SrTiSi2O7 [No. 12], 300 K
functional: ML-DFT (r2SCAN)
percent 4-phonon contribution to τ⁻¹ of heat-carrying phonons: 9

Mo3P2C4O21 [No. 6], 300 K
functional: ML-r2SCAN+U
percent 4-phonon contribution to τ⁻¹ of heat-carrying phonons: 39

AgGaGeSe4 [No. 82], 300 K
functional: ML-r2SCAN+rVV10
percent 4-phonon contribution to τ⁻¹ of heat-carrying phonons: 15

UTiNb2O10 [No. 70], 300 K
functional: ML-DFT (r2SCAN)
percent 4-phonon contribution to τ⁻¹ of heat-carrying phonons: 16

SnMnO4 [No. 34], 300 K
functional: ML-DFT (r2SCAN)
percent 4-phonon contribution to τ⁻¹ of heat-carrying phonons: 2.9

TlCr2F6 [No. 5], 300 K
functional: ML-r2SCAN+U
percent 4-phonon contribution to τ⁻¹ of heat-carrying phonons: 24

ZnCd2B6C6 [P-1], at 300 K
functional: ML-DFT (r2SCAN)
percent 4-phonon contribution to τ⁻¹ of heat-carrying phonons: 8

NiCo2GeO6 [R3], at 300 K
functional: ML-r2SCAN+U
percent 4-phonon contribution to τ⁻¹ of heat-carrying phonons: 2.3

AgAuGa2Te2S2 [No. 5], 300 K
functional: ML-r2SCAN+rVV10
percent 4-phonon contribution to τ⁻¹ of heat-carrying phonons: 30

CuFeScS6 [No. 15], 300 K
functional: ML-r2SCAN+U
percent 4-phonon contribution to τ⁻¹ of heat-carrying phonons: 8

CuMnSiO4 [No. 22], 300 K
functional: ML-r2SCAN+U
percent 4-phonon contribution to τ⁻¹ of heat-carrying phonons: 17

Mg4GeSi [R-3m], at 300 K
functional: ML-DFT (r2SCAN)
percent 4-phonon contribution to τ⁻¹ of heat-carrying phonons: 5.5

La2YScSe6 [No. 14], 300 K
functional: ML-DFT (r2SCAN)
percent 4-phonon contribution to τ⁻¹ of heat-carrying phonons: 13

RbZn(CO3)(OH) [No. 31], 300 K
functional: ML-DFT (r2SCAN)
percent 4-phonon contribution to τ⁻¹ of heat-carrying phonons: 29

Tl2TeO6 [No. 60], 300 K
functional: ML-DFT (r2SCAN)
percent 4-phonon contribution to τ⁻¹ of heat-carrying phonons: 8

HfTi2N4 [Fd-3m], at 300 K
functional: ML-DFT (r2SCAN)
percent 4-phonon contribution to τ⁻¹ of heat-carrying phonons: 11